Within ML-r2SCAN+rVV10 with HSE06 band edges, I4/mmm La2BiO2(103) on I-42m Cu2HgGeS4(001) (remark: this method failed a lab check) is found to have an electron barrier of 0.19 eV. Within ML-r2SCAN+rVV10, Ge₂PaTe₆Tl₃ (C2/m) is found to have a hole mass of 0.53 m_e. CuLaTe₂ (P2/m) (temperature: 300 K) was studied in ML-r2SCAN+rVV10, where its isotopically pure lattice thermal conductivity equals 2.09 W/(m K). the (101̄2) CaCd₂Sb₂ surface (P3̄m1) (from the bulk band edges) was studied in ML-r2SCAN+rVV10, where its ionization energy equals 4.15 eV. Within ML-r2SCAN with HSE06 band edges, the ZrPd₃/SiGe(100) metal-semiconductor junction (remark: this method failed a lab check) is found to have an electron barrier of 0.67 eV. a LaSeF(101̄0)/BP(110) junction was studied in ML-r2SCAN+rVV10 with HSE06 band edges, where its valence offset (film less substrate) equals -0.37 eV. Within ML-HSE06, the (010) AsCa₄NSe surface (Cmcm) (from the bulk band edges) is found to have an ionization energy of 3.43 eV. the CuAl(112̄)/hexagonal CuI(112̄0) contact was studied in ML-r2SCAN+rVV10 with HSE06 band edges (remark: this method failed a lab check), where its electron barrier equals 1.71 eV. B₂CaH₈ (P4₂/m) was studied in ML-r2SCAN, where its predicted band gap equals 5.67 eV. Within ML-r2SCAN, Ag₂NiS₂ (P4/nmm) is found to have a mean electron mass of 0.67 m_e. CdₓMg₁₋ₓS (x = 0.125)/In₀.₈₇₅Al₀.₁₂₅As₀.₃₁₂₅P₀.₆₈₇₅ (substrate: ZnSe(001)) was studied in ML-HSE06 + spin-orbit coupling (remark: this method failed a lab check), where its electron barrier from the first layer into the second equals -0.52 eV. Within ML-r2SCAN+rVV10, Cr₂Ni₂S₃Se₈Ta₃ (C2/c) is found to have a predicted band gap of 0.00 eV.